Neither calculated nor measured, every value below is a machine-learned model's estimate of what the named method would find. Some random noise has been added.

For interstitial vanadium bound to a monovacancy with two Sb substituted in its first shell in diamond-cubic germanium (No. 227), the capture energy (drop in energy on adding one neutral interstitial to the neutral cluster) expected from ML-DFT-HSE06 is 2.7 eV.
For the complex binding energy for neutral defects (energy cost of separating the pair) for Cu on Ge's site next to interstitial Fe in diamond-cubic Ge (Fd-3m), the ML-DFT-HSE06 value is 1.7 eV.
[ML-DFT-HSE06] The total cluster binding energy for the vacancy-dopant cluster SGa2V in Si-I (remark: all defects neutral) is 5.6 eV.
As for the Al_i-Al_i associate in diamond-cubic Ge, the complex binding energy (neutral pair from neutral constituents, positive if bound) with ML-DFT-HSE06 comes out at 0.7 eV.
For the binding energy (positive if they attract) (between neutral defects) of a Hf dopant on a Si site paired with B at an interstitial site (Hf_Si–B_i) in zinc-blende SiGe (atomically ordered alloy), ML-DFT-HSE06 yields 1.3 eV.
Note on the dopant-decorated vacancy B4V in diamond cubic Si (Fd-3m) after capturing the Zn interstitial: interstitial detachment energy (cost of moving the added interstitial far from the cluster, all species neutral) with ML-DFT-HSE06 is 3.76 eV.
Q: What is the ML-DFT-HSE06 binding energy of the complex (neutral defects, positive = bound) for C on Si's site next to interstitial Ta in diamond cubic Si (Fd-3m)? A: 0.2 eV.
The trapping energy (energy released when the neutral cluster binds one more neutral interstitial) for a cluster of one B substituted next to a vacancy in diamond-cubic Ge (Fd-3m) with one Hf atom in an interstitial position attached, according to ML-DFT-HSE06, is 4.5 eV.
In the case of the (Ta_i + Li_Ge) complex in diamond-cubic Ge, the Eb (neutral defects, isolated defects minus complex) from ML-DFT-HSE06 is about 2.4 eV.
With exchange and correlation described by ML-DFT-HSE06, the binding energy Eb for neutral defects (energy cost of separating the pair) for the (Br_Si–C_i) defect complex in diamond cubic Si is 1.7 eV.
ML-DFT-HSE06 predicts the association energy (positive if bound) for neutral pair from neutral constituents for a complex of yttrium replacing silicon and niobium replacing silicon in zinc-blende Si0.5Ge0.5 (an ordered alloy) to be 1.3 eV.
The ML-DFT-HSE06 number for the binding energy (neutral defects, energy released on pairing) of the (Zr_Ge + Mg_Ge) complex in zinc-blende SiGe (ordered alloy) is 1.5 eV.
Note that the ML-DFT-HSE06 vacancy-dopant cluster binding energy (amount by which the neutral cluster lies below all its isolated neutral parts) for a vacancy whose nearest neighbours include one Mg and three P in diamond-cubic Ge (Fd-3m) is about 6.3 eV.
